Values estimated by a neural network (not simulated directly).

We ran ML-r2SCAN+rVV10 on a HfTe2 contact to Sb2Te3 monolayer and found that its ideal work of separation (unrelaxed) is 0.25 J m⁻².
When a Cu(111) contact to Bi2Se3 monolayer is calculated with ML-r2SCAN+rVV10, the ideal work of separation (unrelaxed) is 1.09 J m⁻².
We ran ML-r2SCAN+rVV10 on a Ta(110) contact to HfSe2 monolayer and found that its ideal work of separation (unrelaxed) is 1.86 J m⁻².
We ran ML-r2SCAN+rVV10 on a TiC(100) contact to GaSe monolayer and found that its ideal work of separation (unrelaxed) is 0.40 J m⁻².